{"formula": "strontium aluminum fluoride(11-1) surface", "sg": "C2/c", "case": "from the bulk band edges", "xc": "ML-r²SCAN", "ionization potential (IP) [eV]": 9.03}
{"formula": "Y4N2Se2S", "sg": "C2/m", "case": "(010) surface, from the bulk band edges", "xc": "ML-HSE", "ionization potential (IP) [eV]": 4.44}
{"formula": "Be35MoO36 (beryllium molybdenum oxide)", "sg": "P3m1", "case": "(10-11) face, from the bulk band edges", "xc": "ML-HSE", "ionization potential (IP) [eV]": 4.36}
{"formula": "Al2AgTlSi2O8(02-21) surface", "sg": "R3", "case": "from the bulk band edges", "xc": "ML-HSE", "ionization potential (IP) [eV]": 7.59}
{"formula": "YAs2S3(001) surface", "sg": "C2/m", "case": "from the bulk band edges", "xc": "ML-HSE", "ionization potential (IP) [eV]": 6.13}
{"formula": "indium antimonide(110) surface", "sg": "F-43m", "case": "from the bulk band edges", "xc": "ML-r2SCAN+rVV10", "ionization potential (IP) [eV]": 4.71}
{"formula": "NaTlC6H3F5", "sg": "P21", "case": "(001) surface, from the bulk band edges", "xc": "ML-r2SCAN+rVV10", "ionization potential (IP) [eV]": 5.98}
{"formula": "CeHgGeBi3S7(102) surface", "sg": "P21/m", "case": "from the bulk band edges", "xc": "ML-r²SCAN", "ionization potential (IP) [eV]": 4.53}